Estimates for ideal, clean interfaces

Compound  Theory  Interface separation energy [J/m^2]
SrUO4(01-12) (R-3m) covered by TiO2(110) (P42/mnm)  surrogate r²SCAN+rVV10  1.17